Estimates for ideal, clean interfaces

1. CuAlS2(101) grown on monoclinic HfZrO4(102) [ferroelectric hafnia (210)]: estimated r²SCAN+rVV10 interfacial work of separation 1.59 J m-2